Estimates for ideal, clean interfaces

We ran estimated r2SCAN+rVV10 on a δ-NbN (100)/TlBiTe₂ (0001) junction (remark: this method failed a lab check: work of separation) and found that its work of separation is 0.55 J/m². We ran estimated r2SCAN+rVV10 on Fm-3m BaO(100) on Cmc21 Bi2SiO5(110) and found that its work of separation is 1.01 J/m². We ran estimated r2SCAN+rVV10 on a TiIr₃ (100)/NaBr (100) junction (remark: this method failed a lab check: work of separation) and found that its work of separation is 0.48 J/m². When Pnma Ru4Si3(010) on Cmc21 Bi2GeO5(100) is calculated with estimated r2SCAN+rVV10 (remark: this method failed a lab check: work of separation), the work of separation is 1.86 J/m².